Values estimated by a neural network for known or invented materials.

1L-InSe on a Ni(111) electrode by ML-r2SCAN+rVV10 with HSE06 band edges (remark: this method failed a lab check) → φ_Bn 0.35 eV
Zn2SnSe4 (I-4), F on Se's site by ML-r2SCAN+rVV10 with HSE06 band edges (remark: further charges may be stable) → charge-state transition level (+/0) referenced to the VBM 0.98 eV
Mo-terminated MoB2(0001)/La(001) interface by ML-r2SCAN+rVV10 (remark: this method failed a lab check) → work of interfacial separation per unit area 2.99 J m⁻²
LuNi2Cd intermetallic (Fm-3m, No. 225) by ML-r²SCAN → bulk elastic modulus 119 GPa
Ge25Si8As30Se37 glass by ML-r2SCAN+D3 (remark: a learned potential made the glass) → ΔE_form -0.07 eV per atom
glassy La₁₈.₂Si₁₂Sn₆.₂O₆₃.₆ by ML-r²SCAN (remark: a learned potential made the glass) → static relative permittivity ε_r 15.9
SrGa2Si2O8 (C2/c), interstitial O, in the growth that favours it most by ML-r2SCAN with HSE06 band edges (remark: further charges may be stable) → defect formation energy with E_F halfway between the VBM and CBM 2.84 eV
cubic NaF(100) on monoclinic LaTaO4(100) by ML-r2SCAN+rVV10 (remark: this method failed a lab check) → interface separation energy 0.67 J m⁻²
Bi3ScAs4O16 (C2/m, No. 12) by ML-r²SCAN → bulk elastic modulus 95 GPa
tetragonal CuAu(001)/rhombohedral IrF3(11-20) contact by ML-r2SCAN+rVV10 with HSE06 band edges (remark: this method failed a lab check) → φ_Bn 2.29 eV
Ca2Mg4Ti6O19 (P21/m) by ML-HSE → predicted bandgap energy 3.38 eV
PbHfxTi1−xO3 (x = 0.75)/KNbO3 heterostructure, coherently strained to (001)-oriented PbZr0.5Ti0.5O3 by an ML model of a dielectric-dependent hybrid + SOC (remark: this method failed a lab check) → CBM of KNbO3 relative to PbHf0.75Ti0.25O3 -1.13 eV